According to ML-DFT (r2SCAN), Pd$_4$Sn$_7$Zn$_6$Y$_3$Sr$_2$ [C222, no. 21] has a free-carrier plasma frequency of 3.19 eV.
According to ML-DFT (r2SCAN), AlIrTa [Cmcm, no. 63] has a free-carrier plasma frequency of 4.51 eV.
At the ML-DFT (r2SCAN) level, Dy$_2$CO [C2/c, no. 15] shows a free-carrier plasma frequency of 0.76 eV.
According to ML-DFT (r2SCAN), SbSc2Ni3PdAs4 [Pm] has a free-carrier plasma frequency of 2.93 eV.